According to ML-r2SCAN, Al32N3 in P2/m has a formation energy of -0.17 eV per atom.
According to ML-r²SCAN+rVV10, the (100) surface of CaC6O4N6H4 in P4bm has an ionization potential of 6.90 eV.
According to ML-r²SCAN+rVV10 with HSE06 band edges, Al$_{3}$Sc (111) on LaGaO$_{3}$ (010) has an electron barrier of 1.99 eV.
According to ML-r2SCAN, the (100) surface of Zr$_{4}$Mn$_{3}$CrN$_{5}$ in P4$_{2}$/m, #84 has a surface energy of 1.97 J/m².